Estimates, from a fitted model

# ML-estimated thermal conductivity k [W/(m K)]
DyPdGe, 12.5
Ba<sub>0.8</sub>Sr<sub>0.2</sub>La<sub>2</sub>PdO<sub>5</sub>, 1.92
Zr<sub>3</sub>Ni<sub>3</sub>P<sub>4</sub>, 7.6
La<sub>2</sub>S<sub>6</sub>Rh, 1.77
MnAgS<sub>3</sub>, 1.07
LuW6O8, 4.66
ScAgSe<sub>2</sub>, 1.08
TiBNO<sub>2</sub> (I2<sub>1</sub>2<sub>1</sub>2<sub>1</sub>), 8.7